Q: What does ML-r²SCAN+U give for Tm9P3RuAu2O23 (R-3)?
A: The elastic constant (C11) is 227 GPa.

Task: estimate the ML-r²SCAN result for Hf4Mo12C3N (Aem2).
Answer: elastic constant (C11) 449 GPa

Q: What does ML-r²SCAN+rVV10 give for Ba2CuSn (Pmmn)?
A: The elastic constant (C11) is 47 GPa.

Q: What does ML-r²SCAN+rVV10 give for Ba2NiZn (P63/mmc)?
A: The elastic constant (C11) is 37 GPa.

Q: What does ML-r²SCAN give for SnTa3Te6 (Cmmm)?
A: The elastic constant (C11) is 106 GPa.

Task: estimate the ML-r²SCAN result for CaRu2BiC (Cmcm).
Answer: elastic constant (C11) 171 GPa

Task: estimate the ML-r²SCAN result for Ca7Sc (Fm-3m).
Answer: elastic constant (C11) 26 GPa

Task: estimate the ML-r²SCAN result for SrRuFeC2 (I-4m2).
Answer: elastic constant (C11) 284 GPa

Q: What does ML-r²SCAN give for YScPtCu (Amm2)?
A: The elastic constant (C11) is 129 GPa.

Q: What does ML-r²SCAN give for La6AgIn (I4/mmm)?
A: The elastic constant (C11) is 53 GPa.

Q: What does ML-r²SCAN give for Nb2Co3MoOsRh2 (F-43m)?
A: The elastic constant (C11) is 339 GPa.

Q: What does ML-r²SCAN give for Ti5V5Se16 (R3)?
A: The elastic constant (C11) is 114 GPa.

Task: estimate the ML-r²SCAN result for Sr2Mg16Ga (R3m).
Answer: elastic constant (C11) 71 GPa

Task: estimate the ML-r²SCAN result for Ti6Te2PtSe3 (P-1).
Answer: elastic constant (C11) 138 GPa

Task: estimate the ML-r²SCAN result for ScVLa2Si2C (Cm).
Answer: elastic constant (C11) 147 GPa

Task: estimate the ML-r²SCAN result for Y2VNi3Ga4 (P-4m2).
Answer: elastic constant (C11) 156 GPa